Within ML-r²SCAN, PtAu2Sn2 in C2/c is found to have a plasma frequency of 5.00 eV. Ba2V7Ga4Ni6 in Fmmm was studied in ML-r²SCAN, where its plasma frequency equals 1.80 eV. Within ML-r²SCAN, Ni1 Pd4 Zn3 in #65 is found to have a plasma frequency of 4.48 eV. Co2 Pt3 Rh4 in #12 was studied in ML-r²SCAN, where its plasma frequency equals 4.47 eV. Within ML-r²SCAN, Cr1 Ga1 Mn1 Ni1 in #216 is found to have a plasma frequency of 4.01 eV. Co1 Pd8 in #139 was studied in ML-r²SCAN, where its plasma frequency equals 5.93 eV. Rh2Ni3Mg in P4/mmm was studied in ML-r²SCAN, where its plasma frequency equals 5.23 eV. Within ML-r²SCAN, La2MnGa in P4/nmm is found to have a plasma frequency of 2.31 eV. Within ML-r²SCAN, Ag6 Mg5 Sr1 in #65 is found to have a plasma frequency of 6.08 eV. Within ML-r²SCAN, ordered CuIn0.5Al1.5 in #115 is found to have a plasma frequency of 7.94 eV. Cu1 Ga1 Pt2 Sc1 in #119 was studied in ML-r²SCAN, where its plasma frequency equals 5.17 eV. Within ML-r²SCAN, Mg1 Ni8 Sc3 in #160 is found to have a plasma frequency of 3.08 eV. Within ML-r²SCAN, Al3 Au6 Mg2 Tc1 Ti3 in #1 is found to have a plasma frequency of 2.46 eV. Fe1 Ni8 Pd3 in #6 was studied in ML-r²SCAN, where its plasma frequency equals 5.32 eV. Au4 In1 Mg1 Sn6 in #82 was studied in ML-r²SCAN, where its plasma frequency equals 4.30 eV. Within ML-r²SCAN, Cu3 Sc1 Si2 in #71 is found to have a plasma frequency of 3.77 eV.